Estimates for ideal, clean interfaces

1. tetragonal YSi2(001)/rhombohedral LaCuO2(01-12) interface: estimated r2SCAN+rVV10 (remark: this method failed a lab check: work of separation) work of separation per unit area 1.18 J m-2
2. monoclinic CoGe(001)/orthorhombic SrHfO3(010) interface: estimated r2SCAN+rVV10 (remark: this method failed a lab check: work of separation) work of separation per unit area 1.78 J m-2
3. hexagonal Er(0001)/rhombohedral RbLaO2(0001) interface: estimated r2SCAN+rVV10 (remark: this method failed a lab check: work of separation) work of separation per unit area 0.26 J m-2
4. orthorhombic RuB2(001)/orthorhombic Cu2ZnSiS4(010) interface: estimated r2SCAN+rVV10 (remark: this method failed a lab check: work of separation) work of separation per unit area 1.75 J m-2